Within ML-r2SCAN meta-GGA, V6PtH in Pm-3 is found to have a Fermi-level DOS including spin-orbit effects of 1.0 per eV per atom.